ML-r2SCAN predicts that H3LaO6Si3 (space group P2/m) has a vl of 5.30 km/s.
ML-r2SCAN gives Ag2Cu3Rh5Y5Zr5 (space group P1) a worst-axis resistivity scaling figure of merit ρ0 × λ of 31.7 ×10⁻¹⁶ Ω m².
ML-r2SCAN+U shifted to the HSE06 gap gives FeMn4O8 (space group C2/m) a long-wavelength limit of the optical refractive index n∞ of 2.32.
ML-r2SCAN gives CaIn2La (space group Fm-3m) a bulk modulus under hydrostatic loading of 45 GPa.
ML-r2SCAN predicts that HoSiRhAu2 (space group P4/nmm) has a Debye sound velocity vD of 2.11 km/s.
ML-r2SCAN gives HfBiPt6 (space group P4/mmm) a formation energy with SOC of -0.52 eV per atom.
ML-r2SCAN predicts that MgFeCoGe2 (space group I-4m2) has a Debye sound velocity vD of 2.99 km/s.
ML-r2SCAN gives Al2Be3Cu18Ti (space group C2/c) a C12 of 118 GPa.
ML-r2SCAN gives Al3Ni4Sb (space group Pm) a net magnetization of 0.000 μ_B/atom.
ML-r2SCAN predicts that GeIn4Mg (space group I4/mcm) has a N(EF) of 0.411 per eV per atom.
ML-r2SCAN gives LuNO10Y4 (space group P-3) an optical reflectivity at photon energies below Eg of 0.107.
ML-r2SCAN predicts that BeGaHO5Si (space group P21/c) (300 K) has a median group velocity of heat-carrying phonons of 4.41 km/s.